K4PbCl6 (space group R-3c)
functional: ML-r2SCAN+rVV10
estimated least direct gap: 4.66 eV

KBiO2 (space group P6_3/mmc)
functional: ML-r2SCAN
estimated least direct gap: 2.32 eV

CaBe2H6 (space group C2/c)
functional: ML-HSE06
estimated least direct gap: 4.81 eV

RbNaCa2As2 (space group Pc)
functional: ML-HSE06
estimated least direct gap: 2.08 eV

Sr3Ga2Si2CO12 (space group Pca2_1)
functional: ML-r2SCAN
estimated least direct gap: 4.61 eV

V2O3F3 (space group P1)
functional: ML-HSE06
estimated least direct gap: 2.77 eV

GeSe (space group P2_13)
functional: ML-r2SCAN
estimated least direct gap: 1.49 eV

ThMo3S8 (space group P-6m2)
functional: ML-GW (G0W0@r2SCAN)
estimated least direct gap: 1.66 eV